Approximate values: calculated results with some random noise added.

Our approximate r2SCAN+rVV10 estimate of the work of separation (WoS) for HfS₂(0001) with a MnPt(110) overlayer (remark: this method failed a lab check: work of separation) is about 1.27 J/m².
For a system consisting of Ba₂PbO₄(112) with a MgTe₂O₅(010) overlayer, the approximate r2SCAN+rVV10 work of separation (WoS) is 1.73 J/m².
For the interface between Au(001) and wurtzite-structured ZnO(101̄0) (remark: this method failed a lab check: a work of adhesion's change between two substrates), the interfacial cleavage energy at the approximate r2SCAN+rVV10 level of theory is about 1.07 J/m².
For a system consisting of MoSe₂(0001) with a SiO₂(101) (I4̄2d) overlayer, the approximate r2SCAN+rVV10 work of separation (WoS) is 0.1 J/m².
The work of separation (WoS) that approximate r2SCAN+rVV10 assigns to NaInSe₂(101̄4) with a TaP(103) overlayer (remark: this method failed a lab check: work of separation) is about 0.11 J/m².
